Surrogate-model predictions for possibly hypothetical materials:

At the ML-DFT (r2SCAN) level, ScSn₂ deposited on AlGaAs₂(001) shows an interface energy of 0.0 J/m². According to ML-r2SCAN with HSE06 band edges, the F(O) defect in titanium tin oxide TiSn₂O₄ (space group P4₂/mbc) (in the growth limit that most favours this defect) (remark: further charges may be stable) has a formation energy for E_F in the middle of the band gap of 0.2 eV. At the ML-DFT (r2SCAN) level, Cs₉ZrTl₃Cu₃F₂₅ (space group P2/m) shows a ΔH_f of -2.7 eV/atom. According to ML-r2SCAN+rVV10, As2CO3 (space group P2) (remark: without LO-TO splitting) has an ω_max(Γ) of 1552 cm⁻¹. According to ML-r2SCAN with HSE06 band edges, B on the Zn site in Ba2ZnB2S6 (space group C2/m, monoclinic) (remark: further charges may be stable) has a (+/0) thermodynamic transition level above the valence band edge of 1.7 eV. At the ML model of a dielectric-dependent hybrid with spin–orbit coupling level, the junction between β-AlₓIn₁₋ₓGaO₃ (x = 0.75) and β-(AlₓIn₁₋ₓ)₂O₃ (x = 0.75), pseudomorphic on β-Al₁.₂₅Ga₀.₇₅O₃(−201) (remark: this method failed a lab check) shows a hole barrier from β-Al₀.₇₅In₀.₂₅GaO₃ into β-Al₁.₅In₀.₅O₃ of 0.1 eV. According to ML-r2SCAN+rVV10 with HSE06 band edges, Ir(001) on Li2O(111) (antifluorite structure) has an n-type barrier height of 4.4 eV. According to ML-r2SCAN+rVV10, Cu(001) in contact with B-terminated MgB₂(0001) (remark: this method failed a lab check) has an ideal work of separation of 4.3 J/m². According to ML-r2SCAN+rVV10, Ga₂Sb₂S (space group R-3m) has an incompressibility of 32 GPa. According to ML-RPBE, the (010) surface plane of intermetallic SrCuSn₂ (space group Cmcm) has a work function Φ of 3.9 eV. According to ML-r2SCAN+rVV10, P₁₂.₅B₈.₁Si₆.₆W₄.₁O₆₈.₈ glass (remark: a learned potential made the glass) has an elastic modulus (E) of 47 GPa. At the ML-r2SCAN with HSE06 band edges level, the C(O) defect in magnesium zinc oxide Mg₃ZnO₄ (space group P4/mmm) (remark: further charges may be stable) shows a (+/0) thermodynamic transition level above the valence band edge of 1.6 eV. At the ML-DFT (r2SCAN) level, intermetallic BaZn (space group Cmcm) (remark: without LO-TO splitting) shows an ω_max(Γ) of 138 cm⁻¹. At the ML-r2SCAN with HSE06 band edges level, Sc on Sr's site in Sr2Sn (space group Pnma) (in the growth that favours it most) (remark: further charges may be stable) shows a formation energy for E_F in the middle of the band gap of 0.3 eV. At the ML-r2SCAN+rVV10 level, titanium(II) selenide (space group Fmm2) (remark: without LO-TO splitting) shows an ω_max(Γ) of 299 cm⁻¹. At the ML-DFT (r2SCAN) level, Zr3Ca on amorphous ZrO2 (remark: a learned potential made the glass; this method failed a lab check) shows an effective metal work function of 3.6 eV.